Please note that all values here are machine-learned estimates of the indicated method's results, not actual calculations or measurements. Some random noise has been added.

In surrogate r2SCAN, the relaxed separation work associated with a film of Sb(0001) on FeB-type TiSi(210) with Cl at 0.44 monolayer coverage at the interface (remark: not checked against measurements) is 0.2 J/m2.
For a system consisting of the interface between Cu(111) and HfSiO4(100) (zircon structure) containing 2.6 F atoms per square nanometre (remark: not checked against measurements), the surrogate r2SCAN relaxed adhesion energy (work per area to split the interface, minimized over which surface keeps the impurity) is 0.9 J/m2.
Method: surrogate r2SCAN; property: work of separation after relaxation; structure: TiN(001) in contact with ζ-Fe2N-type Mo2C(111) across an interface containing 10.2 atoms of C per square nanometre (remark: not checked against measurements); value: about 0.57 J/m2.
Surrogate r2SCAN+rVV10 | Sn(100) on tugarinovite-type MoO2(-101) with Zr at 4.6 atoms per nm² between them (remark: this method has passed no lab check, and failed one on pairs that react) | relaxed adhesion energy (work per area to split the interface, minimized over which surface keeps the impurity) | 1.08 J/m²
The value we adopt for the surrogate r2SCAN+rVV10 relaxed work of separation (cost per unit area of detaching the film, with the impurity on the more favourable face) of a layer of Co(0001) on a substrate of rutile-type TiO2(101) with C at 9.3 atoms per nm² sandwiched between them (remark: this method failed a lab check: a work of adhesion's change between two substrates) is 0.8 J/m².
